Machine-learning estimates, not calculations

We ran estimated HSE on aluminum-site lithium paired with oxygen-site sulfur (Li_Al–S_O) in theta-aluminum(III) oxide (remark: shallow levels aren't counted) and found that its trap level Et − Ev (2-/-) is 2.91 eV. When zirconium-site beryllium paired with zirconium-site calcium (Be_Zr–Ca_Zr) in monoclinic zirconium(IV) oxide is calculated with ML-predicted HSE (remark: shallow levels aren't counted), the trap level Et − Ev (4-/2-) is 2.2 eV. When oxygen-site arsenic paired with zinc-site lanthanum (As_O–La_Zn) in zincite (zinc monoxide) is calculated with ML-estimated HSE (remark: shallow levels aren't counted), the trap level Et − Ev (2+/3+) is 0.02 eV. We ran ML-estimated HSE on nitrogen-site phosphorus paired with aluminum-site rhenium (P_N–Re_Al) in w-aluminium nitride (remark: shallow levels aren't counted) and found that its trap level Et − Ev (0/+) is 3.3 eV. When hafnium-site sodium paired with hafnium-site silicon (Na_Hf–Si_Hf) in m-hafnium(IV) oxide is calculated with estimated HSE (remark: shallow levels aren't counted), the trap level Et − Ev (4-/3-) is 5.53 eV. We ran ML-predicted HSE on oxygen-site arsenic paired with gallium-site iron (As_O–Fe_Ga) in β-gallium sesquioxide (remark: shallow levels aren't counted) and found that its trap level Et − Ev (3+/4+) is 1.17 eV. We ran ML-HSE on oxygen-site carbon paired with hafnium-site phosphorus (C_O–P_Hf) in HfZrO4 (hafnium zirconate) (space group Pc, monoclinic) (ordered mixed crystal) (remark: shallow levels aren't counted) and found that its trap level Et − Ev (5-/3-) is 5.36 eV. We ran ML-predicted HSE on silicon-site iodine paired with silicon-site titanium (I_Si–Ti_Si) in 4H-carborundum (space group P63mc, hexagonal) (remark: shallow levels aren't counted) and found that its trap level Et − Ev (0/+) is 2.31 eV. When magnesium-site hafnium paired with a vacancy on the oxygen sublattice (Hf_Mg–V_O) in rock-salt magnesium monoxide is calculated with ML-predicted HSE (remark: shallow levels aren't counted), the trap level Et − Ev (-/0) is 6.46 eV. We ran ML-predicted HSE on scandium-site tin paired with a hydrogen interstitial (Sn_Sc–H_i) in bixbyite scandium sesquioxide (remark: shallow levels aren't counted) and found that its trap level Et − Ev (0/2+) is 3.35 eV. We ran surrogate HSE on hafnium-site magnesium paired with oxygen-site nitrogen (Mg_Hf–N_O) in hafnon (hafnium(IV) silicate) (remark: shallow levels aren't counted) and found that its trap level Et − Ev (3+/4+) is 0.32 eV. We ran ML-predicted HSE on W on Ga's site next to interstitial Be in wurtzite GaN (space group P63mc) (remark: shallow levels aren't counted) and found that its trap level Et − Ev (2+/3+) is 1.64 eV. We ran estimated HSE on silicon-site aluminum paired with silicon-site indium (Al_Si–In_Si) in ZrSiO4 (zirconium(IV) silicate) (space group I41/amd, tetragonal) (remark: shallow levels aren't counted) and found that its trap level Et − Ev (-/0) is 0.92 eV. We ran ML-HSE on boron-site iron paired with a nitrogen-on-boron antisite defect (Fe_B–N_B) in h-boron nitride (space group P63/mmc, hexagonal) (remark: shallow levels aren't counted) and found that its trap level Et − Ev (-/0) is 3.39 eV. When nitrogen at a substitutional site paired with oxygen at a substitutional site (N_C–O_C) in C (carbon) (space group Fd-3m, cubic) is calculated with estimated HSE (remark: shallow levels aren't counted), the trap level Et − Ev (-/0) is 3.42 eV.